Formula; Space group; System; Method; Remark; Result
orthorhombic Bi5RhMg2; Cmcm; -; ML-r2SCAN+rVV10; -; bulk modulus 42.5 GPa
orthorhombic hafnium monosilicide; Cmcm; Si vacancy migration, path: the easiest; ML-r2SCAN on a learned potential's paths; -; migration barrier 0.74 eV
Ru(0001) on RuO2(110) (rutile structure); -; -; ML-r2SCAN+rVV10; this method failed a lab check; work of separation 2.64 J/m²
monoclinic lutetium niobate; C2/c; Li interstitial; an ML model of the study of a defect (r2SCAN, against HSE06's band edges, with one trapped carrier's self-interaction removed); further charges may be stable; defect's formation energy in mid-gap, under the growth that favours it -0.21 eV
tetragonal Al2ZnZr; P4/mmm; -; ML-DFT (r2SCAN); -; predicted band gap 0.00 eV
hexagonal Hf (0001) contact on cubic CaS (100), fit 2; -; -; ML-r2SCAN+rVV10 with HSE06 band edges; this method failed a lab check; electron barrier 0.23 eV
monoclinic Tb4Li5Si4O16F; P2_1/m; -; ML-DFT (r2SCAN); without LO-TO splitting; highest zone-center phonon 1056 cm-1
two-layer NiI2 slab; -; -; ML-r2SCAN+rVV10; this method failed a lab check; work of separation 0.228 J/m²